| Crystal | Theory | Interface energy E_int [J/m²] |
|---|---|---|
| ZrSi contact to diamond(111) | ML-r2SCAN | 3.11 |